Rough figures, taken from calculations and perturbed at random

Ca on Zr's site next to N on O's site in monoclinic ZrO2 (space group P21/c) was studied in approximate HSE06 (remark: Ca_Zr–N_O(+5) may not be converged), where its (5+/3+) CTL above the VBM equals 0.54 eV.